Approximate values from a learned model for real and hypothetical materials (not simulated directly)

ML-DFT-r2SCAN gives V4NbAu2 in I4/mmm a bulk modulus of 157 GPa.
an ML model of a learned potential predicts that melt-quenched amorphous Si₀.₇₇Ta₀.₁₇Ti₀.₀₆OxNy (N/(N+O) = 0.39) has a ρ of 3.68 g/cc.
ML-DFT-r2SCAN gives H₁₄C₁₀IBrO₄ in No. 42 an ε∞ (r2SCAN) of 2.75.
ML-DFT-HSE06 predicts that In5AuZn2 in Pbam has an estimated bandgap energy of 0.00 eV.
ML-r2SCAN with HSE06 band edges gives the N self-interstitial in Cs₄(CN)I₃ in No. 8 (remark: further charges may be stable) a (-1/0) CTL above the VBM of 2.85 eV.
ML-DFT-r2SCAN predicts that a Ta₅Si₃/N-terminated diamond(111) Schottky junction has an interfacial energy of 5.07 J m⁻².
ML-DFT-r2SCAN gives a Ti₂In₅/AlSb(001) Schottky junction an interfacial energy of 0.77 J m⁻².
ML-DFT-r2SCAN gives melt-quenched amorphous Al₀.₄₁Mg₀.₃₄Si₀.₁₇Ti₀.₀₈O₁.₄₅₅ (remark: a learned potential made the glass) an estimated bandgap energy with band tails included of 3.44 eV.
ML-HSE06 + spin-orbit coupling gives the junction between In₀.₅₆₂₅Al₀.₄₃₇₅As₀.₂₅P₀.₇₅ and Zn₀.₃₇₅Cd₀.₃₁₂₅Mg₀.₃₁₂₅Se on a (001) InP substrate (remark: this method failed a lab check) a conduction-band edge of Zn₀.₃₇₅Cd₀.₃₁₂₅Mg₀.₃₁₂₅Se above that of In₀.₅₆₂₅Al₀.₄₃₇₅As₀.₂₅P₀.₇₅ of -0.31 eV.
ML-HSE06 + spin-orbit coupling gives In0.3125Al0.6875As/Hg0.3125Mg0.6875S0.625Te0.375 on InP(001) (remark: this method failed a lab check) a conduction-band edge of Hg₀.₃₁₂₅Mg₀.₆₈₇₅S₀.₆₂₅Te₀.₃₇₅ above that of In₀.₃₁₂₅Al₀.₆₈₇₅As of -0.53 eV.
ML-r2SCAN+rVV10, without spin-orbit coupling, averaged at 300 K, over all directions predicts that Zn₂TiON₂ in No. 186 has an average hole effective mass of 1.61 m_0.
ML-r2SCAN with hybrid band edges gives amorphous PrYO3 on GaN (remark: a learned potential made the glass; this method failed a lab check; 4f levels left out) an electron barrier height of 1.44 eV.
ML-r2SCAN, from the Fermi surface gives TaBe₂Zn₂Ir₂ in No. 164 a mean plasma frequency of 4.86 eV.
ML-DFT-r2SCAN gives melt-quenched amorphous Nb₀.₄₄Ca₀.₄₁Bi₀.₁₅O₁.₇₃₅ (remark: a learned potential made the glass) an εs of 19.5.
ML-DFT-r2SCAN gives a NbB₂/Si(001) Schottky junction an interfacial energy of 1.51 J m⁻².
ML-r2SCAN with HSE06 band edges gives a TaSn₂/InGaP₂(110) Schottky junction (remark: this method failed a lab check) a barrier height ΦBn of 0.95 eV.